Estimates, from a fitted model

compound | ML-estimated forbidden gap [eV]
Rb0.29Cs0.71PbI3: 1.91
DyNO4: 4.53
Rb2Si0.6Sn0.4As2: 1.33
MoCaN2O [P1, triclinic]: 2.05
Cs2CeCu3Te4: 1.13
Rb2FeAg3S4 [I4/mmm]: 1.50
K4SeC3O11 [P-3c1, trigonal]: 4.81
Al8CaCO15: 6.96
Zn3Rb2Se4: 3.04
Hg2CsCl5: 3.79
SnBi12O19.9N0.1: 3.06
STaN2: 1.43
S0.4Te0.6: 1.19
NdHO2: 5.08
Ba2P2Tl: 0.84
LiIn0.18Ga0.82Te2: 1.92
Cd3CeAs3: 0.39
Fe2SeO2 [P-3m1, trigonal]: 1.13
CsY(TeO3)2: 3.64
TiB12O20 [I23, cubic]: 4.43
Al0.43In0.57As: 1.40
Te0.9Se0.1: 0.47
Al0.18In0.82P: 1.84
Lu7RbTe11: 1.14